* Ca3Co2Ge7 (space group Cmmm), (131) slab: ML-r2SCAN surface energy γ 0.88 J/m²
* BaSrSnAs2O8 (space group R-3m): ML-HSE06 with spin-orbit coupling estimated bandgap 4.14 eV
* Na2Ga2Te3S (space group C2): ML-r2SCAN+rVV10 ε(0) 9.4
* aluminum nitride/In0.1875Al0.4375Ga0.375N, strained to GaN (0001): ML-HSE06 + SOC (remark: this method failed a lab check) band offset VBM(first layer) − VBM(second layer) -0.45 eV
* Y3Co2Ga3 (space group Cmcm): ML-r2SCAN plasma energy 2.07 eV
* cubic potassium hexachlorostannate (100) with an orthorhombic YGe(001) overlayer, fit 2: ML-r2SCAN+rVV10 with HSE06 band edges (remark: this method failed a lab check) Schottky barrier to the conduction band 0.22 eV
* hexagonal tungsten diselenide (0001)/rhombohedral MgB9N(0001) junction: ML-r2SCAN+rVV10 (remark: this method failed a lab check) work of separation W_sep 0.49 J/m²
* strontium nitride (Sr3N2) (space group R-3c), (01-12) slab, from the bulk band edges: ML-HSE06 VBM depth below vacuum 2.97 eV
* body-centered cubic germanium (space group Im-3m), dilute Si solute: ML-r2SCAN enthalpy of solution from the pure element 0.37 eV
* Ca18Ga8Si7Sn7O32 (space group P-1): ML-r2SCAN effective mass of electrons 0.57 m0
* Sr3Cu2O9 (space group R-3m), (10-14) slab: ML-RPBE Ead of Cl using RPBE 0.06 eV
* amorphous Ta42La30Zn15Zr13 oxide: ML-r2SCAN+rVV10 (remark: a learned potential made the glass) material density 7.04 g cm⁻³
* Y12MnCd2Te21 (space group R-3c): ML-HSE06 estimated bandgap 1.43 eV
* Mo3Si4 (space group I-43d): ML-r2SCAN B0 216 GPa
* VAu2/diamond(001) metal-semiconductor junction: ML-r2SCAN with HSE06 band edges (remark: this method failed a lab check) Schottky barrier to the conduction band 4.11 eV
* Ba6Sn8SbBr24 (space group C2/c), (100) slab: ML-r2SCAN VBM depth below vacuum 4.88 eV
* largely disordered OsPb on amorphous Al2O3: ML-r2SCAN (remark: a learned potential made the glass; this method failed a lab check) effective work function of the metal on the dielectric 4.04 eV
* CaBi6Pb10S20 (space group P21): ML-r2SCAN+rVV10 (remark: without LO-TO splitting) ω_max(Γ) 299 cm-1
* Pd5P3 (space group I-43m): ML-r2SCAN+rVV10 estimated bandgap 0.00 eV
* Mg2FeGaAl2O8 (space group Imm2), (103) slab, from the bulk band edges: ML-HSE06 VBM depth below vacuum 7.13 eV
* Sc2Ni3 (space group Cmce), (171) surface: ML-r2SCAN vacuum work function 3.64 eV
* niobium monocarbide (NbC) (space group Fm-3m), (331) slab: an ML model of the study of adsorption in HSE06 (starting from r2SCAN's structures) DFT-HSE06 adsorption energy of atomic nitrogen -0.41 eV
* Ag3SiP7 (space group I-4m2), for T = 300 K: ML-r2SCAN monoisotopic lattice thermal conductivity 1.78 W/mK
* Sm2OS2 (space group P21/c), (10-2) surface, from the bulk band edges: ML-HSE06 (remark: 4f levels left out) VBM depth below vacuum 6.01 eV